# Approximate values from a learned model for materials that may not exist (not first-principles results)

| Compound | Symmetry | Theory | Adsorption energy of H by HSE06+D4 [eV] |
|---|---|---|---|
| Au3Ti(001) surface | No. 59 | an ML model of the study of adsorption in HSE06+D4 (starting from r2SCAN's structures) | -0.3 |